Machine-learning estimates, not calculations

{"formula": "Pnma Ir2Si(010) on Pm-3m NbRh3(100)", "xc": "ML-r²SCAN+rVV10", "work of interfacial separation [J m⁻²]": 5.33}
{"formula": "P42/mnm ZnF2(100) on Pm-3m Na3OCl(100)", "xc": "ML-r²SCAN+rVV10", "work of interfacial separation [J m⁻²]": 1.38}
{"formula": "FePd(101)/ZrTe3(10-1) interface", "xc": "ML-r²SCAN+rVV10", "work of interfacial separation [J m⁻²]": 1.61}
{"formula": "KMnF3(100)/ZnIn2Se4(100) interface", "xc": "ML-r²SCAN+rVV10", "work of interfacial separation [J m⁻²]": 0.3}
{"formula": "NiB(010)/YB6(110) interface", "xc": "ML-r²SCAN+rVV10", "work of interfacial separation [J m⁻²]": 3.06}
{"formula": "As2Se3(010)/Mg2Sn(111) interface", "xc": "ML-r²SCAN+rVV10", "work of interfacial separation [J m⁻²]": 0.57}
{"formula": "Fm-3m Rh(111) on P-3m1 MgCl2(0001)", "xc": "ML-r²SCAN+rVV10", "remark": "this method failed a lab check: work of separation", "work of interfacial separation [J m⁻²]": 0.34}
{"formula": "Nb(110)/NdScO3(100) interface", "xc": "ML-r²SCAN+rVV10", "remark": "this method failed a lab check: work of separation", "work of interfacial separation [J m⁻²]": 2.22}